Estimates, from a fitted model

For each compound: ML-estimated volume per atom [Å³]; ML-estimated enthalpy of formation from the elements [eV/atom]; ML-estimated characteristic Debye temperature [K]
Bi0.7Dy0.3VO4 is 13.8 -2.30 328
NaSi3H2O3N is 12.7 -1.81 453
Cd2Mn6Li6SiO19 is 10.1 -2.09 526
TmCuSb2 is 22 -0.65 208
SbSrN6H3 is 12.4 -0.11 317
Re2La is 20 -0.03 177
La3H2Bi (space group Cmcm) is 25 -0.84 219
Pb4Se9N8 is 22 0.27 155